Estimated by a model fitted to DFT

cubic GaAs, calcium–sodium complex (Ca_Ga–Na_i)
functional: ML-HSE06
binding energy of the complex for Ca_Ga⁻¹ + Na_i⁺¹ -> (Ca_Ga–Na_i)⁰ (energy released on pairing): 0.44 eV

wurtzite ZnO [P63mc], interstitial Li next to interstitial N
functional: estimated HSE06
binding energy of the complex for E_F at midgap (energy released on pairing): 0.61 eV

wurtzite BeO [P63mc], C on Be's site next to C on O's site
functional: surrogate HSE06
binding energy of the complex for C_Be⁻² + C_O⁻² -> (C_Be–C_O)⁻⁴ (energy released on pairing): 0.66 eV

alpha-SnO, zirconium–fluorine complex (Zr_Sn–F_i)
functional: ML-estimated HSE06
binding energy of the complex for Zr_Sn⁰ + F_i⁺¹ -> (Zr_Sn–F_i)⁺¹ (energy released on pairing): 0.35 eV

hexagonal GaN, hafnium–selenium complex (Hf_Ga–Se_N)
functional: ML-HSE06
binding energy of the complex for E_F at midgap (energy released on pairing): -0.72 eV

corundum (Al2O3), germanium–iron complex (Ge_Al–Fe_i)
functional: surrogate HSE06
binding energy of the complex for neutral pair from neutral constituents (energy released on pairing): 1.17 eV

β-Ga2O3 [C2/m, monoclinic], phosphorus–titanium complex (P_O–Ti_Ga)
functional: ML-estimated HSE06
binding energy of the complex for P_O⁺⁵ + Ti_Ga⁺¹ -> (P_O–Ti_Ga)⁺⁶ (energy released on pairing): -1.42 eV

zinc blende InP [F-43m, cubic], germanium–carbon complex (Ge_In–C_i)
functional: ML-predicted HSE06
binding energy of the complex for E_F at the CBM (energy released on pairing): 0.88 eV

hexagonal La2O3 [P-3m1], I on O's site next to interstitial O
functional: ML-HSE06
binding energy of the complex for I_O⁺³ + O_i⁺² -> (I_O–O_i)⁺⁵ (energy released on pairing): 0.3 eV

h-BN [P6_3/mmc, hexagonal], yttrium–vacancy complex (Y_B–v_N)
functional: surrogate HSE06
binding energy of the complex for Y_B⁰ + v_N⁻¹ -> (Y_B–v_N)⁻¹ (energy released on pairing): 4.15 eV

2H-MoS2 [P63/mmc], Cl on S's site next to Sc on Mo's site
functional: surrogate HSE06
binding energy of the complex for Cl_S⁺¹ + Sc_Mo⁻¹ -> (Cl_S–Sc_Mo)⁰ (energy released on pairing): 1.02 eV

Si2N2O [Cmc21], As on O's site next to Zr on Si's site
functional: estimated HSE06
binding energy of the complex for As_O⁺² + Zr_Si⁰ -> (As_O–Zr_Si)⁺² (energy released on pairing): 1.14 eV

2H-AlN, carbon–indium complex (C_N–In_Al)
functional: ML-predicted HSE06
binding energy of the complex for C_N⁺³ + In_Al⁰ -> (C_N–In_Al)⁺³ (energy released on pairing): 0.92 eV

C [Fd-3m], S on C's site next to interstitial Cu
functional: ML-HSE06
binding energy of the complex for E_F at the VBM (energy released on pairing): -2.4 eV

rhombohedral LaAlO3, rhenium–yttrium complex (Re_Al–Y_Al)
functional: estimated HSE06
binding energy of the complex for neutral pair from neutral constituents (energy released on pairing): 0.16 eV

low quartz (SiO2), carbon–calcium complex (C_O–Ca_Si)
functional: ML-predicted HSE06
binding energy of the complex for C_O⁰ + Ca_Si⁻² -> (C_O–Ca_Si)⁻² (energy released on pairing): -0.07 eV

zinc blende ZnSe [F-43m, cubic], sodium–nickel complex (Na_i–Ni_i)
functional: ML-predicted HSE06
binding energy of the complex for E_F at the VBM (energy released on pairing): -0.69 eV

HfZrO4 [Pc, monoclinic], carbon–manganese complex (C_O–Mn_i), an ordered alloy
functional: ML-estimated HSE06
binding energy of the complex for C_O⁰ + Mn_i⁺¹ -> (C_O–Mn_i)⁺¹ (energy released on pairing): 2.31 eV

rutile SnO2, indium–strontium complex (In_Sn–Sr_Sn)
functional: ML-HSE06
binding energy of the complex for neutral pair from neutral constituents (energy released on pairing): 0.94 eV

Ge-I, copper–oxygen complex (Cu_i–O_i)
functional: surrogate HSE06
binding energy of the complex for neutral pair from neutral constituents (energy released on pairing): 0.25 eV

monoclinic HfO2, beryllium–vacancy complex (Be_Hf–v_Hf)
functional: surrogate HSE06
binding energy of the complex for Be_Hf⁻² + v_Hf⁻³ -> (Be_Hf–v_Hf)⁻⁵ (energy released on pairing): 0.03 eV

zinc blende ZnS, aluminum–yttrium complex (Al_Zn–Y_Zn)
functional: ML-HSE06
binding energy of the complex for neutral pair from neutral constituents (energy released on pairing): 0.77 eV

InGaZnO4 [P2/m], Si on In's site next to Sr on Zn's site, an ordered alloy
functional: surrogate HSE06
binding energy of the complex for Si_In⁺¹ + Sr_Zn⁺¹ -> (Si_In–Sr_Zn)⁺² (energy released on pairing): 0.33 eV

monoclinic ZrO2, sodium–tantalum complex (Na_Zr–Ta_Zr)
functional: ML-HSE06
binding energy of the complex for Na_Zr⁻³ + Ta_Zr⁰ -> (Na_Zr–Ta_Zr)⁻³ (energy released on pairing): 0.15 eV

bixbyite In2O3 [Ia-3, cubic], sulfur–zinc complex (S_O–Zn_In)
functional: surrogate HSE06
binding energy of the complex for S_O⁰ + Zn_In⁻¹ -> (S_O–Zn_In)⁻¹ (energy released on pairing): 0.66 eV

HfSiO4 [I4_1/amd, tetragonal], fluorine–gallium complex (F_O–Ga_Si)
functional: ML-predicted HSE06
binding energy of the complex for F_O⁺¹ + Ga_Si⁰ -> (F_O–Ga_Si)⁺¹ (energy released on pairing): 0.75 eV

3C-SiC [F-43m], B on Si's site next to Cl on C's site
functional: estimated HSE06
binding energy of the complex for B_Si⁻¹ + Cl_C⁺² -> (B_Si–Cl_C)⁺¹ (energy released on pairing): 2.58 eV

ceria (CeO2) [Fm-3m, cubic], phosphorus–fluorine complex (P_O–F_i)
functional: ML-estimated HSE06
binding energy of the complex for P_O⁺¹ + F_i⁻¹ -> (P_O–F_i)⁰ (energy released on pairing): 1.19 eV

zinc-blende SiGe [F-43m], O on Ge's site next to P on Ge's site, an ordered alloy
functional: estimated HSE06
binding energy of the complex for neutral pair from neutral constituents (energy released on pairing): 0.84 eV

cubic GaP, nitrogen–nickel complex (N_i–Ni_i)
functional: estimated HSE06
binding energy of the complex for E_F at midgap (energy released on pairing): 0.68 eV

diamond cubic Si, pair made of substitutional arsenic and the vanadium interstitial
functional: ML-HSE06
binding energy of the complex for As_Si⁺¹ + vanadium_i⁺¹ -> (As_Si–vanadium_i)⁺² (energy released on pairing): -0.27 eV

tetragonal SrTiO3 [I4/mcm, tetragonal], tungsten–vacancy complex (W_Ti–v_Sr)
functional: estimated HSE06
binding energy of the complex for W_Ti⁺² + v_Sr⁻² -> (W_Ti–v_Sr)⁰ (energy released on pairing): 0.19 eV